Machine-learning estimates, not calculations

We ran surrogate HSE06 on the yttrium-aluminum pair (Y<sub>Ti</sub>–Al<sub>Ti</sub>) in anatase titanium dioxide in I4<sub>1</sub>/amd and found that its association energy (positive means attraction) for neutral pair from neutral constituents is 0.81 eV. We ran surrogate HSE06 on Sn on Ga's site next to interstitial N in β-Ga2O3 in C2/m and found that its association energy (positive means attraction) for (Sn<sub>Ga</sub>-N<sub>i</sub>)[+] formed from Sn<sub>Ga</sub>[+] + N<sub>i</sub>[0] is -0.07 eV. When the strontium-silver pair (Sr<sub>Y</sub>–Ag<sub>Y</sub>) in cubic yttrium oxide is calculated with ML-HSE06, the association energy (positive means attraction) for (Ag<sub>Y</sub>-Sr<sub>Y</sub>)[2-] formed from Ag<sub>Y</sub>[-] + Sr<sub>Y</sub>[-] is 0.03 eV. When the oxygen-sodium pair (O<sub>i</sub>–Na<sub>i</sub>) in 4H-silicon carbide in P6<sub>3</sub>mc is calculated with surrogate HSE06, the association energy (positive means attraction) for (Na<sub>i</sub>-O<sub>i</sub>)[-] formed from Na<sub>i</sub>[+] + O<sub>i</sub>[2-] is 1.44 eV. We ran ML-estimated HSE06 on the vacancy-tin pair (V<sub>Hf</sub>–Sn<sub>Si</sub>) in HfSiO<sub>4</sub> (hafnium silicate) in I4<sub>1</sub>/amd and found that its association energy (positive means attraction) for (Sn<sub>Si</sub>-V<sub>Hf</sub>)[2+] formed from Sn<sub>Si</sub>[0] + V<sub>Hf</sub>[2+] is 0.98 eV. When Al on Si's site next to a vacancy of Si in diamond cubic Si in Fd-3m is calculated with ML-HSE06, the association energy (positive means attraction) for (Al<sub>Si</sub>-V<sub>Si</sub>)[-] formed from Al<sub>Si</sub>[-] + V<sub>Si</sub>[0] is 1.2 eV. When In on Al's site next to interstitial F in alpha-Al2O3 in R-3c is calculated with ML-estimated HSE06, the association energy (positive means attraction) for (In<sub>Al</sub>-F<sub>i</sub>)[+] formed from In<sub>Al</sub>[0] + F<sub>i</sub>[+] is 0.27 eV. When the silicon-indium pair (Si<sub>As</sub>–In<sub>Ga</sub>) in cubic gallium arsenide is calculated with ML-HSE06, the association energy (positive means attraction) for neutral pair from neutral constituents is -0.04 eV. When the zinc-manganese pair (Zn<sub>Ga</sub>–Mn<sub>Ga</sub>) in wurtzite gallium nitride is calculated with estimated HSE06, the association energy (positive means attraction) for (Mn<sub>Ga</sub>-Zn<sub>Ga</sub>)[-] formed from Mn<sub>Ga</sub>[0] + Zn<sub>Ga</sub>[-] is 0.2 eV. When the tantalum-carbon pair (Ta<sub>Si</sub>–C<sub>Si</sub>) in beta-silicon nitride in P6<sub>3</sub>/m is calculated with ML-predicted HSE06, the association energy (positive means attraction) for (C<sub>Si</sub>-Ta<sub>Si</sub>)[5-] formed from C<sub>Si</sub>[4-] + Ta<sub>Si</sub>[-] is 1.22 eV. We ran ML-HSE06 on Li on Ga's site next to S on O's site in InGaZnO4 in P2/m (an ordered alloy) and found that its association energy (positive means attraction) for (Li<sub>Ga</sub>-S<sub>O</sub>)[2-] formed from Li<sub>Ga</sub>[2-] + S<sub>O</sub>[0] is 0.38 eV. We ran estimated HSE06 on the silicon-magnesium pair (Si<sub>P</sub>–Mg<sub>Ga</sub>) in zinc blende gallium phosphide and found that its association energy (positive means attraction) for (Mg<sub>Ga</sub>-Si<sub>P</sub>)[2-] formed from Mg<sub>Ga</sub>[-] + Si<sub>P</sub>[-] is -0.72 eV.